P63/mmc SrIn2P2(0001) on Fd-3m Si(111), fit 2 / ML-r²SCAN+rVV10 with HSE06 band edges / valence offset (film less substrate) 0.45 eV
NiSnSi2O7 in C2 / ML-r²SCAN+U (remark: without LO-TO splitting) / highest zone-center phonon frequency 1067 cm-1
CaZn2Sb2 in P-3m1, Cu on Zn's site / ML-DD-RSH-CAM (remark: further charges may be stable) / transition level above valence band (+1/0) 0.01 eV
Sb(0001) on YB-ended YB2(11−21) (aluminium diboride structure) / ML-r²SCAN+rVV10 (remark: this method failed a lab check) / work of separation 1.38 J/m²
BaNiO₃(10-10) (P6₃/mmc) deposited on CaCN₂(11-20) (R-3m) / ML-r²SCAN+rVV10 (remark: this method failed a lab check) / work of separation 0.80 J/m²
Ba₂Cd₂Sn₃ in No. 12 / ML-r²SCAN+rVV10 / shear modulus 22.6 GPa
In₀.₇₅Ga₀.₂₅P₀.₈₁₂₅Sb₀.₁₈₇₅/In₀.₆₈₇₅Al₀.₃₁₂₅As heterostructure, pseudomorphic on InP(001) / ML-HSE06+SOC (remark: this method failed a lab check) / hole barrier from the first layer into the second 0.06 eV
LaPdZnGa₂ in No. 119 / ML-r²SCAN / formation energy -0.70 eV/atom
Bi₂ZrO₅ in No. 62, La_Zr, under the most favorable growth conditions for the defect / ML-r²SCAN with HSE06 band edges (remark: further charges may be stable) / formation energy with Fermi level in mid gap 0.63 eV
a-Nb₀.₄₄Ta₀.₄La₀.₁₆O₂.₃₄ / ML-r²SCAN+rVV10 (remark: a learned potential made the glass) / Young's modulus 75 GPa
LiSiBO₄ in No. 82, T = 300 K / ML-r²SCAN / isotopically pure lattice thermal conductivity 28.0 W/(m K)
a-Ge₀.₄₁Sb₀.₁₄Te₀.₄₅ / ML-r²SCAN with HSE06's shift (remark: a learned potential made the glass; this method failed a lab check) / estimated Tauc gap 0.37 eV